Surrogate-model predictions

Task: estimate the surrogate r²SCAN+rVV10 result for a fcc Co(100)/cubic GaSb(100) stack (remark: this method failed a lab check: work of separation).
Answer: interfacial work of separation 2.26 J m⁻²

Q: What does surrogate r²SCAN+rVV10 give for a cubic Rb2Se(110)/cubic CoCr2O4(110) stack?
A: The interfacial work of separation is 1.24 J m⁻².

Q: What does surrogate r²SCAN+rVV10 give for a tetragonal MnGa(001)/CrB-type NiB(010) stack?
A: The interfacial work of separation is 3.5 J m⁻².

Q: What does surrogate r²SCAN+rVV10 give for P63/mcm Hf5Ge3(10-10) on I4/mcm Cr5B3(101)?
A: The interfacial work of separation is 4.7 J m⁻².